Surrogate-model predictions for known or invented materials

Formula  Functional  Remark  Unrelaxed work of separation [J/m²]
GaIn on amorphous Al2O3  ML-r2SCAN meta-GGA  a learned potential made the glass  0.51
AuMo on amorphous HfO2 with 2 O/nm² between them  ML-r2SCAN meta-GGA  a learned potential made the glass  2.12